Calculated results with some random noise added

{"formula": "4H-SiC", "case": "F on C's site next to Ti on Si's site", "xc": "approximate HSE06", "binding energy (attraction positive) for F_C(0) + Ti_Si(0) → F_C–Ti_Si(0) [eV]": 1.86}
{"formula": "Hf0.5Zr0.5O2 in hafnia's polar orthorhombic form, with Hf and Zr in alternate (001) planes", "case": "Al in place of one Hf atom paired with Y replacing a Zr atom", "xc": "approximate HSE06", "remark": "the host may rearrange around Al_Hf–Y_Zr(0)", "complex binding energy for total charge 0 [eV]": 1.39}
{"formula": "β-Ga2O3", "case": "1NN complex of Al substituting for Ga with Ca at a site normally held by Ga", "xc": "approximate HSE06", "stabilization energy of the pair in Al_Ga(0) + Ca_Ga(+1) → Al_Ga–Ca_Ga(+1) [eV]": 0.22}
{"formula": "rock-salt MgO", "case": "complex of a N_O substitution and substitutional N on the O sublattice", "xc": "approximate HSE06", "association energy for N_O(-1) + N_O(0) → N_O–N_O(-1) [eV]": 0.64}
{"formula": "CuAu-I ordered InGaAs2", "sg": "P-4m2", "case": "missing In atom beside Be on the Ga site, an ordered alloy", "xc": "approximate HSE06", "remark": "Be_Ga–v_In(0) can rearrange into a lower defect; the host may rearrange around Be_Ga–v_In(0); Be_Ga–v_In can rearrange into a lower defect; v_In can rearrange into a lower defect", "energy released by the reaction Be_Ga(-1) + v_In(0) + h⁺ → Be_Ga–v_In(0) [eV]": 0.92}
{"formula": "sapphire (Al2O3)", "case": "one La atom in place of a host Al atom in the first coordination shell of the Ge-on-Al substitution", "xc": "approximate HSE06", "neutral binding energy [eV]": 0.19}
{"formula": "bixbyite In2O3", "sg": "Ia-3", "case": "N_O-V_In complex", "xc": "approximate HSE06", "binding energy (positive if they attract) (N_O(+4) + v_In(0) → N_O–v_In(+4)) [eV]": 5.15}
{"formula": "ZB GaAs", "case": "Ga_As-Zn_Ga complex", "xc": "approximate HSE06", "binding energy for all-neutral constituents [eV]": 0.59}
{"formula": "wurtzite ZnO", "case": "Al_Zn-Al_Zn complex", "xc": "approximate HSE06", "binding energy (Fermi level at the valence band's top) [eV]": -0.26}
{"formula": "Si2N2O", "sg": "Cmc21", "case": "O vacancy paired with interstitial H", "xc": "approximate HSE06", "binding energy (positive if they attract) (v_O(0) + H_i(-1) → v_O–H_i(-1)) [eV]": 0.95}
{"formula": "diamond cubic Si", "sg": "Fd-3m", "case": "V_Si defect with Al occupying one Si site as its nearest neighbour", "xc": "approximate HSE06", "binding energy of the pair in charge state 0 [eV]": 1.17}
{"formula": "monoclinic HfO2", "case": "one Al atom in place of a host Hf atom and substitutional Ta on the Hf site on neighbouring sites", "xc": "approximate HSE06", "remark": "the host may rearrange around Al_Hf–Ta_Hf(+2); the host may rearrange around Al_Hf(+1)", "binding energy of the pair in charge state +2 [eV]": 0.08}
{"formula": "monoclinic ZrO2", "case": "germanium at a zirconium site next to a scandium atom occupying a zirconium site", "xc": "approximate HSE06", "binding energy for all-neutral constituents [eV]": 0.5}
{"formula": "wurtzite GaN", "case": "complex of substitutional indium on the gallium sublattice and indium substituting for gallium", "xc": "approximate HSE06", "binding energy (positive if they attract) (In_Ga(0) + In_Ga(0) → In_Ga–In_Ga(0)) [eV]": 0.03}
{"formula": "2H-MoS2", "case": "Se_S-Ti_Mo complex", "xc": "approximate HSE06", "binding energy for Se_S(0) + Ti_Mo(-2) → Se_S–Ti_Mo(-2) [eV]": 0.08}
{"formula": "tetragonal SrTiO3", "case": "F in place of one O atom paired with a F atom occupying an O site", "xc": "approximate HSE06", "remark": "sensitive to the host's soft mode; the perfect host can distort, which the reference lacks", "binding energy at E_F = mid-gap [eV]": -0.04}
{"formula": "fluorite CaF2", "case": "vacant Ca site beside O on the F site", "xc": "approximate HSE06", "remark": "O_F–v_Ca can rearrange into a lower defect", "stabilization energy of the pair in O_F(0) + v_Ca(-2) → O_F–v_Ca(-2) [eV]": -0.12}
{"formula": "quartz-type GeO2", "case": "Al atom occupying a Ge site paired with a Hf atom occupying a Ge site", "xc": "approximate HSE06", "binding energy of the complex formed via Al_Ge(-1) + Hf_Ge(0) → Al_Ge–Hf_Ge(-1) [eV]": -0.04}
{"formula": "zinc-blende CdTe", "sg": "F-43m", "case": "As_Te-V_Cd complex", "xc": "approximate HSE06", "remark": "As_Te–v_Cd can rearrange into a lower defect", "charge-conserving binding energy for As_Te(-1) + v_Cd(-1) → As_Te–v_Cd(-2) [eV]": -0.24}
{"formula": "germanium", "case": "complex of a H_i interstitial and an extra, interstitial O atom", "xc": "approximate HSE06", "binding energy associated with H_i(+1) + O_i(0) → H_i–O_i(+1) [eV]": 1.01}
{"formula": "α-quartz SiO2", "sg": "P3221", "case": "complex of carbon on the oxygen site and a nitrogen atom occupying an oxygen site", "xc": "approximate HSE06", "binding energy of the pair in charge state +1 [eV]": 4.28}
{"formula": "beta-Si3N4", "sg": "P63/m", "case": "H_i interstitial beside phosphorus in place of one silicon atom", "xc": "approximate HSE06", "charge-neutral pair binding energy [eV]": 3.75}
{"formula": "wurtzite AlN", "sg": "P63mc", "case": "complex of C substituting for N and Sc on the Al site", "xc": "approximate HSE06", "binding energy for all-neutral constituents [eV]": 0.45}
{"formula": "ZrSiO4", "sg": "I41/amd", "case": "nearest-neighbour pair of the O monovacancy and the F-on-O substitution", "xc": "approximate HSE06", "remark": "the host may rearrange around F_O(-1)", "binding energy (positive if they attract) (F_O(-1) + v_O(-1) → F_O–v_O(-2)) [eV]": 0.38}